* ML MoSe2 channel with a Si0.9Ho0.1O1.95 dielectric: ML-r2SCAN with hybrid band edges (remark: a learned potential made the glass; this method failed a lab check; 4f levels left out) electron barrier 2.44 eV
* Ta6Mo5Co in Immm, #71: ML-DFT (r2SCAN) plasma frequency 4.59 eV
* Th3ScC4 in P4/mmm, (001) surface: ML-r2SCAN+rVV10 surface energy 1.07 J/m2
* ZnSe1−xTex (x = 0.5625)/Hg0.25Cd0.5625Mg0.1875Se heterostructure, strained to ZnTe (001): ML-HSE06+SOC (remark: this method failed a lab check) hole barrier from the first layer into the second 0.57 eV
* LiBaAs in P-6m2, #187, C_{As}: ML-r2SCAN+rVV10 with HSE06 band edges (remark: further charges may be stable) transition level above valence band (+1/0) 0.41 eV
* 2L-MnAs2S4: ML-r2SCAN+rVV10 (remark: this method failed a lab check) work of separation 0.299 J/m²
* MnTi4GeO12 in Cmmm, #65: ML-r2SCAN+U estimated band gap 1.39 eV
* SnO2-Al2O3-In2O3-Ga2O3 glass (molar ratio 48.5:22.7:20.5:8.3): ML-DFT (r2SCAN) (remark: a learned potential made the glass) static dielectric constant 13.1